# Machine-learning estimates for materials that may not exist

ML-r²SCAN run on Pd₅O₈ (C2/m), neutral palladium vacancy, μ_Pd at the Pd-rich limit finished: E_f = 3.12 eV
ML-r²SCAN run on Gd₈Y₄GeO₂₀ (P2₁) finished: hole effective mass m_h* = 5.5 m_e
ML-r2SCAN+rVV10 run on ZnAlSbTe (R3m) finished: formation energy per atom = -0.38 eV/atom
ML-r²SCAN run on amorphous SiO₂/HfO₂ stack with an oxide layer whose cations are 75% uranium and 25% technetium (remark: a learned potential made the glass; this method failed a lab check; the HfO2 is largely crystalline) finished: V_t shift = -0.268 V